# Learned estimates of DFT results

At the ML model of a dielectric-dependent hybrid+SOC level, a Ba0.5Pb0.5Zr0.5Hf0.5O3/Sr0.5Pb0.5ZrO3 heterostructure on a (001) Ba0.5Pb0.5ZrO3 substrate (remark: this method failed a lab check) shows an E_c(Sr0.5Pb0.5ZrO3) - E_c(Ba0.5Pb0.5Zr0.5Hf0.5O3) of 0.28 eV.
According to an ML model of a dielectric-dependent hybrid+SOC, a β-Al1.25In0.5Ga0.25O3/β-(Al0.25Ga0.75)2O3 heterostructure on a (010) β-Al0.5Ga1.5O3 substrate (remark: this method failed a lab check) has an E_c(β-Al0.5Ga1.5O3) - E_c(β-Al1.25In0.5Ga0.25O3) of 0.15 eV.
According to an ML model of a dielectric-dependent hybrid+SOC, a β-Ga2O3/β-AlIn0.25Ga0.75O3 heterostructure on a (010) β-Al1.25In0.25Ga0.5O3 substrate (remark: this method failed a lab check) has an E_c(β-AlIn0.25Ga0.75O3) - E_c(β-Ga2O3) of 0.62 eV.
According to an ML model of a dielectric-dependent hybrid+SOC, an AgTaO3/CaGeO3 heterostructure on a (001) LaAlO3 substrate (remark: this method failed a lab check) has an E_c(CaGeO3) - E_c(AgTaO3) of 0.12 eV.
According to an ML model of a dielectric-dependent hybrid+SOC, a β-(Al0.125Ga0.875)2O3/β-Ga2O3 heterostructure on a (001) β-Al0.75In0.5Ga0.75O3 substrate (remark: this method failed a lab check) has an E_c(β-Ga2O3) - E_c(β-Al0.25Ga1.75O3) of -0.18 eV.
According to an ML model of a dielectric-dependent hybrid+SOC, a NaTaO3/NaTa0.5Sb0.5O3 heterostructure on a (001) SrTiO3 substrate (remark: this method failed a lab check) has an E_c(NaTa0.5Sb0.5O3) - E_c(NaTaO3) of 0.56 eV.
According to an ML model of a dielectric-dependent hybrid+SOC, a PbSnO3/PbHf0.5Ge0.5O3 heterostructure on a (001) LaInO3 substrate (remark: this method failed a lab check) has an E_c(PbHf0.5Ge0.5O3) - E_c(PbSnO3) of 0.55 eV.
At the ML model of a dielectric-dependent hybrid+SOC level, a SrZrO3/LaSc0.5Y0.5O3 heterostructure on a (001) NdScO3 substrate (remark: this method failed a lab check) shows an E_c(LaSc0.5Y0.5O3) - E_c(SrZrO3) of 1.22 eV.
According to an ML model of a dielectric-dependent hybrid+SOC, a KTaO3/SrHfO3 heterostructure on a (001) Ba0.5Ca0.5SnO3 substrate (remark: this method failed a lab check) has an E_c(SrHfO3) - E_c(KTaO3) of 2.38 eV.
According to an ML model of a dielectric-dependent hybrid+SOC, LaInO3/Ba0.5Ca0.5TiO3 on PbZr0.5Hf0.5O3(001) (remark: this method failed a lab check) has an E_c(Ba0.5Ca0.5TiO3) - E_c(LaInO3) of -1.54 eV.
According to an ML model of a dielectric-dependent hybrid+SOC, a SrZr0.25Ti0.75O3/LaSc0.75Y0.25O3 heterostructure on a (001) Ca0.5Pb0.5Sn0.5Ti0.5O3 substrate (remark: this method failed a lab check) has an E_c(LaSc0.75Y0.25O3) - E_c(SrZr0.25Ti0.75O3) of 2.70 eV.
According to an ML model of a dielectric-dependent hybrid+SOC, a PbZrO3/BiAl0.25Sc0.75O3 heterostructure on a (001) Ba0.5Sr0.5Zr0.25Sn0.75O3 substrate (remark: this method failed a lab check) has an E_c(BiAl0.25Sc0.75O3) - E_c(PbZrO3) of -0.20 eV.
According to an ML model of a dielectric-dependent hybrid+SOC, a BiYO3/Sr0.5Pb0.5ZrO3 heterostructure on a (001) PrScO3 substrate (remark: this method failed a lab check) has an E_c(Sr0.5Pb0.5ZrO3) - E_c(BiYO3) of 0.37 eV.
According to an ML model of a dielectric-dependent hybrid+SOC, a NaNb0.25Sb0.75O3/YInO3 heterostructure on a (001) SrTiO3 substrate (remark: this method failed a lab check) has an E_c(YInO3) - E_c(NaNb0.25Sb0.75O3) of 1.58 eV.
At the ML model of a dielectric-dependent hybrid+SOC level, PbHf0.25Sn0.75O3/LaScO3 on AgNbO3(001) (remark: this method failed a lab check) shows an E_c(LaScO3) - E_c(PbHf0.25Sn0.75O3) of 2.31 eV.
At the ML model of a dielectric-dependent hybrid+SOC level, SrSnO3/SrHfO3 on SrTiO3(001) (remark: this method failed a lab check) shows an E_c(SrHfO3) - E_c(SrSnO3) of 1.99 eV.
At the ML model of a dielectric-dependent hybrid+SOC level, NaSbO3/PbTi0.75Ge0.25O3 on SrTiO3(001) (remark: this method failed a lab check) shows an E_c(PbTi0.75Ge0.25O3) - E_c(NaSbO3) of 1.11 eV.
According to an ML model of a dielectric-dependent hybrid+SOC, a Na0.5Ag0.5NbO3/Sr0.5Ca0.5Sn0.25Ti0.75O3 heterostructure on a (001) KTaO3 substrate (remark: this method failed a lab check) has an E_c(Sr0.5Ca0.5Sn0.25Ti0.75O3) - E_c(Na0.5Ag0.5NbO3) of 0.61 eV.
At the ML model of a dielectric-dependent hybrid+SOC level, a Ca0.5Pb0.5SnO3/BaTiO3 heterostructure on a (001) Sr0.5Pb0.5SnO3 substrate (remark: this method failed a lab check) shows an E_c(BaTiO3) - E_c(Ca0.5Pb0.5SnO3) of -0.52 eV.
According to an ML model of a dielectric-dependent hybrid+SOC, a LaAl0.5Lu0.5O3/LaAl0.5Y0.5O3 heterostructure on a (001) LaScO3 substrate (remark: this method failed a lab check) has an E_c(LaAl0.5Y0.5O3) - E_c(LaAl0.5Lu0.5O3) of 0.05 eV.
At the ML model of a dielectric-dependent hybrid+SOC level, SrSnO3/LaScO3 on LSAT(001) (remark: this method failed a lab check) shows an E_c(LaScO3) - E_c(SrSnO3) of 2.23 eV.
At the ML model of a dielectric-dependent hybrid+SOC level, PbSnO3/KNbO3 on Sr0.5Pb0.5TiO3(001) (remark: this method failed a lab check) shows an E_c(KNbO3) - E_c(PbSnO3) of -0.75 eV.
At the ML model of a dielectric-dependent hybrid+SOC level, LaSc0.75Y0.25O3/YInO3 on BiIn0.5Y0.5O3(001) (remark: this method failed a lab check) shows an E_c(YInO3) - E_c(LaSc0.75Y0.25O3) of -1.59 eV.
According to an ML model of a dielectric-dependent hybrid+SOC, a LaSc0.5Lu0.5O3/KTaO3 heterostructure on a (001) AgNbO3 substrate (remark: this method failed a lab check) has an E_c(KTaO3) - E_c(LaSc0.5Lu0.5O3) of -3.02 eV.